crystal; method; remark; work of adhesion (capped at twice the metal surface energy) [J/m²]
Li(110)/WSi2(110) (molybdenum disilicide structure); ML-r2SCAN+rVV10; this method failed a lab check; 1.07
In(101) on Mg-ended KMgF3(001) (cubic perovskite structure); ML-r2SCAN+rVV10; this method failed a lab check; 0.343
Al3Sc(111)/B-terminated W2B(001) (CuAl2 structure); ML-r2SCAN+rVV10; this method failed a lab check; 3.07
Cd(0001)/KBr(001) (rock salt structure); ML-r2SCAN+rVV10; this method failed a lab check; 0.279
CuAu(101)/Ti2N(111) (anti-rutile structure); ML-r2SCAN+rVV10; this method failed a lab check; 2.69
Nb(110)/O-terminated PtCoO2(01−11) (delafossite structure); ML-r2SCAN+rVV10; this method failed a lab check; 4.06
Bi(0001)/Sr-terminated SrHfO3(101) (orthorhombic perovskite structure); ML-r2SCAN+rVV10; this method failed a lab check; 0.397
TiN(001)/YTaO4(010) (M′-fergusonite structure); ML-r2SCAN+rVV10; this method failed a lab check; 0.76
K(110)/MgF2(110) (rutile structure); ML-r2SCAN+rVV10; this method failed a lab check; 0.257
Cu(001)/CaF2(110) (fluorite structure); ML-r2SCAN+rVV10; this method failed a lab check; 0.54
Cr(110)/SrSnO3(001) (orthorhombic perovskite structure); ML-r2SCAN+rVV10; this method failed a lab check; 3.11
CuPd(110)/C(111) (diamond structure); ML-r2SCAN+rVV10; this method failed a lab check; 1.75
Tl(0001)/SnO2(100) (rutile structure); ML-r2SCAN+rVV10; this method failed a lab check; 0.76
TiN(001)/YVO4(110) (zircon structure); ML-r2SCAN+rVV10; this method failed a lab check; 1.01
K(110) on YOF(0001) (rhombohedral oxyfluoride structure); ML-r2SCAN+rVV10; this method failed a lab check; 0.190
CoAl(110)/SrMoO3(110) (cubic perovskite structure); ML-r2SCAN+rVV10; this method failed a lab check; 2.04